Machine-learning estimates, not calculations

A Fe–Si defect pair (Fe_Ga–Si_Ga) in β-Ga2O3 was studied in surrogate DFT-HSE06, where its binding energy of the complex (isolated defects minus complex) for Fe_Ga⁻¹ + Si_Ga⁺¹ ⇌ (Fe_Ga–Si_Ga)⁰ equals 0.47 eV. Within surrogate DFT-HSE06, a S–Cr defect pair (S_As–Cr_i) in ZB GaAs is found to have a binding energy of the complex (isolated defects minus complex) for S_As⁺¹ + Cr_i⁰ + e⁻ ⇌ (S_As–Cr_i)⁰ of 0.35 eV.